melt-quenched amorphous Si0.11Sb0.51Te0.11Se0.27; ML-r2SCAN with HSE06's shift (remark: a learned potential made the glass; this method failed a lab check); estimated Tauc gap 0.56 eV
melt-quenched amorphous In0.42Mg0.43Ga0.08W0.07O1.39; ML-r2SCAN with HSE06's shift (remark: a learned potential made the glass; this method failed a lab check); estimated Tauc gap 3.25 eV
potassium copper vanadium oxide (K2CuV2O7) (P-421m); ML-r2SCAN (remark: without LO-TO splitting); top optical phonon 965 cm-1
melt-quenched amorphous As0.55Se0.32S0.13; ML-r2SCAN with HSE06's shift (remark: a learned potential made the glass; this method failed a lab check); estimated Tauc gap 1.42 eV
Cu (001)/Ga2O3 (01−12) (corundum type) interface; ML-r2SCAN+rVV10 with HSE06 band edges; electron barrier 1.34 eV
TiAl(101) on Co-ended CoSi(111) (FeSi structure); ML-r2SCAN+rVV10 (remark: this method failed a lab check); work of separation 3.70 J/m²
ZnO (zinc monoxide) (P63mc), Mn-on-Zn substitution, in the growth regime where the defect forms most readily; ML-r2SCAN with HSE06 band edges (remark: further charges may be stable); formation energy with Fermi level in mid gap -0.17 eV
amorphous Si48Te28Se24; ML-r2SCAN (remark: a learned potential made the glass); static dielectric constant 9.4
MgFePtRhO6 (P21); ML-HSE06; electronic permittivity 6.60
V2AlC/AlN (10-10) Schottky contact; ML-r2SCAN with HSE06 band edges (remark: this method failed a lab check); electron barrier 2.61 eV
melt-quenched amorphous Al0.57Hf0.26Ti0.09Nb0.08O1.755; ML-r2SCAN (remark: a learned potential made the glass); static dielectric constant 13.9
Zn2As2O7 (zinc pyroarsenate) (Pnma), (100) face, from the bulk band edges; ML-r2SCAN; ionization energy 8.05 eV
sodium copper titanium oxide (Na3CuTi2O6) (C2/m); ML-r2SCAN+U; estimated band gap 1.79 eV
Ni2AuZn8 (C2/m); ML-r2SCAN; plasma frequency 6.45 eV
zinc tin fluoride (Zn2SnF6) (Pmc21); ML-r2SCAN; hole mass 2.71 m_e
La4NiSi5O18 (P1); ML-HSE06; estimated band gap 1.91 eV
LaOF (100) [P4/nmm]/Ba3In2O6 (001) [I4/mmm] heterostructure; ML-r2SCAN+rVV10 with HSE06 band edges; valence offset (film less substrate) -0.62 eV
Sn5PoTe4 (R3m), Te-site vacancy; ML-r2SCAN+rVV10 with HSE06 band edges (remark: further charges may be stable); transition level above valence band (+1/0) 0.09 eV
HgCd2Se3 (Cc), Li on Hg's site; ML-HSE06 (remark: further charges may be stable); transition level above valence band (0/-1) 0.01 eV
Mg4InPTe4 (Imm2), carriers: holes; ML-HSE06 with spin-orbit coupling where it matters, averaged at 300 K, over all directions; mean hole mass in HSE06 0.73 mₑ
ScPdAl4Sb (P4/mmm); ML-r2SCAN; plasma frequency 4.44 eV
tungsten platinum silicide (W4Pt7Si2) (Pbam), (101) face; ML-r2SCAN; work function 5.04 eV
cobalt magnesium rhenium oxide (CoMgReO4) (Cmcm), Pd-on-Mg substitution; ML-DD-RSH-CAM (remark: further charges may be stable); transition level above valence band (+1/0) 1.41 eV
Cu2CdSnSeS3 (Cm); ML-r2SCAN+rVV10 (remark: without LO-TO splitting); top optical phonon 336 cm-1